Machine-learning estimates, not calculations

diamond (C), Si on the C sublattice with one Pt atom in place of a host C atom as its nearest neighbour by estimated HSE06 → binding energy (positive if they attract) (Fermi level at the conduction band's bottom) 0.12 eV